{"formula": "amorphous Al0.8Zr0.2O1.6/single-layer WSe2 heterojunction", "xc": "ML-r²SCAN with hybrid band edges", "remark": "a learned potential made the glass; this method failed a lab check", "electron injection barrier [eV]": 1.47}
{"formula": "Hf2Ga", "sg": "P63/mmc", "xc": "ML-r2SCAN", "estimated energy gap [eV]": 0.00}
{"formula": "Pb3W2Te7", "sg": "P1", "case": "(010) slab", "xc": "ML-r2SCAN", "E_vac − E_F [eV]": 4.51}
{"formula": "Ag", "sg": "P63/mmc", "case": "V as a dilute alloying solute", "xc": "ML-r2SCAN", "ΔH_sol (elemental solute reference) [eV]": 1.08}
{"formula": "chalcopyrite CaGeN2(110)/tetragonal CuInSe2(110) heterojunction", "xc": "ML-r²SCAN+rVV10 with HSE06 band edges", "VBM of CaGeN2 relative to CuInSe2 [eV]": -0.95}
{"formula": "SrCuSbOSe2", "sg": "P21/m", "case": "(100) slab", "xc": "ML-r2SCAN", "VBM depth below vacuum [eV]": 4.91}
{"formula": "ScMgZrZn", "sg": "F-43m", "xc": "ML-r2SCAN", "Drude plasma energy ħΩ_p [eV]": 2.95}
{"formula": "Sr2Rh5Sn3", "sg": "Ibam", "xc": "ML-r2SCAN", "Drude plasma energy ħΩ_p [eV]": 2.35}
{"formula": "LiMg2Zn2BiBr12", "sg": "P-1", "xc": "ML-r2SCAN", "E_form [eV/atom]": -1.25}
{"formula": "LuMgCrS4", "sg": "Imma", "case": "(011) surface", "xc": "an ML model of the study of adsorption in HSE06+D4 (starting from r²SCAN+rVV10's structures)", "ΔE_ads of S (HSE06-D4) [eV]": -0.31}
{"formula": "Cu3Au(111) on ZrSiO4(101) (zircon structure)", "xc": "ML-r²SCAN+rVV10 with HSE06 band edges", "φ_Bn [eV]": 3.22}
{"formula": "PdAgAu4", "sg": "C2/m", "xc": "ML-r2SCAN", "Drude plasma energy ħΩ_p [eV]": 7.16}
{"formula": "Na2S2O5", "sg": "P21/m", "xc": "ML-r2SCAN", "estimated energy gap [eV]": 4.14}
{"formula": "MgHf6Sn6", "sg": "P6/mmm", "case": "(0001) slab", "xc": "ML-RPBE", "ΔE_CO* (RPBE) [eV]": -1.78}
{"formula": "K4WO5", "sg": "C2/c", "xc": "ML-r2SCAN", "estimated energy gap [eV]": 3.69}
{"formula": "amorphous Sn68Ag17Al15 oxide", "xc": "ML-r²SCAN+rVV10", "remark": "a learned potential made the glass", "density (d) [g/cm^3]": 6.36}
{"formula": "Hf16O31Te", "sg": "P63/mcm", "xc": "ML-r2SCAN", "effective mass (holes) [m₀]": 4.2}
{"formula": "UMoO4(OK)2", "sg": "P-1", "xc": "ML-r²SCAN+U", "estimated energy gap [eV]": 0.85}
{"formula": "Ag2GaFeS4", "sg": "I-4", "case": "neutral S vacancy, in the sulfur-rich limit", "xc": "ML-r2SCAN", "formation enthalpy [eV]": 2.44}
{"formula": "RhIrPt", "sg": "Pmmn", "xc": "ML-r2SCAN", "estimated energy gap [eV]": 0.00}
{"formula": "melt-quenched amorphous 45.2ZnO-35.7WO3-10.7Al2O3-8.3Y2O3 (mol%)", "xc": "ML-r²SCAN with HSE06's shift", "remark": "a learned potential made the glass; this method failed a lab check", "estimated optical gap E_opt from Tauc extrapolation [eV]": 4.25}
{"formula": "Ir", "sg": "Fm-3m", "case": "Al as a dilute alloying solute", "xc": "ML-r2SCAN", "ΔH_sol (elemental solute reference) [eV]": -1.69}
{"formula": "CuW2O7", "sg": "P2/c", "xc": "ML-HSE06", "estimated energy gap [eV]": 3.39}
{"formula": "amorphous Sb15Si11S74", "xc": "ML-r²SCAN+D3", "remark": "a learned potential made the glass", "estimated electronic band gap ignoring tail states [eV]": 1.92}
{"formula": "cubic BaZrO3(100)/hexagonal BaNiO3(11-20) heterojunction", "xc": "ML-r²SCAN+rVV10 with HSE06 band edges", "VBM of BaZrO3 relative to BaNiO3 [eV]": 0.78}
{"formula": "SrW3O10", "sg": "P21/c", "case": "(100) slab", "xc": "ML-r²SCAN+U", "VBM depth below vacuum [eV]": 7.96}
{"formula": "Ag(001)/corundum-structured Ga2O3(0001) stack", "xc": "ML-r²SCAN+rVV10 with HSE06 band edges", "φ_Bn [eV]": 1.72}
{"formula": "sillenite-type Bi12GeO20(110)/cubic ZnSe(110) heterojunction", "xc": "ML-r²SCAN+rVV10 with HSE06 band edges", "VBM of Bi12GeO20 relative to ZnSe [eV]": -1.05}
{"formula": "ZnTe0.125S0.875/AlAs heterojunction, pseudomorphic on GaAs(001)", "xc": "ML-HSE06 with spin–orbit coupling", "remark": "this method failed a lab check", "CBM of AlAs relative to ZnS0.875Te0.125 [eV]": 0.13}
{"formula": "Co7Ag5PbF22", "sg": "I-4", "xc": "ML-r²SCAN+U", "effective mass (holes) [m₀]": 19.1}
{"formula": "melt-quenched amorphous 55.9La2O3-23.5Ta2O5-16.7Al2O3-3.9TiO2 (mol%)", "xc": "ML-r2SCAN", "remark": "a learned potential made the glass", "low-frequency dielectric constant": 21.1}
{"formula": "InAl2Sb3", "sg": "P3m1", "case": "(01-14) slab", "xc": "ML-r²SCAN+rVV10", "γ_surf [J/m^2]": 0.67}